Task: estimate the ML-r2SCAN shifted to the HSE06 gap result for monoclinic LaBi2NpO8 (C2/m).
Answer: ideal solar cell efficiency for a 0.5 μm thick absorber with direct absorption only 11.0 %

Q: What does ML-r2SCAN+rVV10 shifted to the HSE06 gap give for monoclinic Rb2Ag2NpSe4 (C2/m)?
A: The ideal solar cell efficiency for a 0.5 μm thick absorber with direct absorption only is 21.9 %.

Q: What does ML-r2SCAN+U shifted to the HSE06 gap give for triclinic LiFeYO3 (P1)?
A: The ideal solar cell efficiency for a 0.5 μm thick absorber with direct absorption only is 2.1 %.

Task: estimate the ML-r2SCAN+U+rVV10 shifted to the HSE06 gap result for trigonal Ta3SeCl7 (P3m1).
Answer: ideal solar cell efficiency for a 0.5 μm thick absorber with direct absorption only 26.3 %

Q: What does ML-r2SCAN+rVV10 shifted to the HSE06 gap give for triclinic TlInCl3 (P-1)?
A: The ideal solar cell efficiency for a 0.5 μm thick absorber with direct absorption only is 0.7 %.

Q: What does ML-r2SCAN+rVV10 shifted to the HSE06 gap give for triclinic F26H42Br4 (P-1)?
A: The ideal solar cell efficiency for a 0.5 μm thick absorber with direct absorption only is 0.0 %.

Task: estimate the ML-r2SCAN+rVV10 shifted to the HSE06 gap result for rhombohedral Rb2TlCeCl6 (R3).
Answer: ideal solar cell efficiency for a 0.5 μm thick absorber with direct absorption only 0.0 %

Task: estimate the ML-r2SCAN+U shifted to the HSE06 gap result for orthorhombic Ba12Ra7Mg7F52 (Immm).
Answer: ideal solar cell efficiency for a 0.5 μm thick absorber with direct absorption only 0.1 %